Rough figures, taken from calculations and perturbed at random

Sc2O3 (Ia-3), Mg migration by the vacancy mechanism, bixbyite, on Sc's site, paired with a vacancy of Sc, charge -4 / approximate DFT-r2SCAN (remark: The guest and the vacancy have formal charges of one sign, so they may repel, and be kept together only by the definition) / Em (3D) 2.31 eV
w-AlN, complex formed by a germanium atom occupying an aluminum lattice site and an oxygen atom occupying a nitrogen lattice site (Ge_{Al}–O_{N}) / approximate DFT-HSE06 / pairing energy for EF = Ev + Eg/2 (positive = bound) -0.86 eV
ordered Hf0.5Zr0.5O2 (Pc), complex formed by a gallium atom occupying a hafnium lattice site and an yttrium atom occupying a hafnium lattice site (Ga_{Hf}–Y_{Hf}), an ordered alloy / approximate DFT-HSE06 / (-/2-) thermodynamic transition level above the valence band edge 0.96 eV
wurtzite ZnO (P63mc), Li on Zn's site next to interstitial H / approximate DFT-HSE06 (remark: Li_Zn probably holds its hole too weakly here) / pairing energy for Li_{Zn}^{-} + H_{i}^{+} → (Li_{Zn}-H_{i})^{0} (positive = bound) 1.55 eV